# Surrogate-model predictions for possibly hypothetical materials (not calculations)

Task: estimate the ML-RPBE result for the (001) surface of LaCu6Ge2 (P4/mmm).
Answer: chlorine adsorption energy calculated with the RPBE functional -2.26 eV

Task: estimate the ML-r2SCAN+rVV10 with HSE06 band edges result for the titanium silicon carbide (0001)/Ag2BaGeS4 (110) interface (remark: this method failed a lab check).
Answer: Φ_Bn 0.43 eV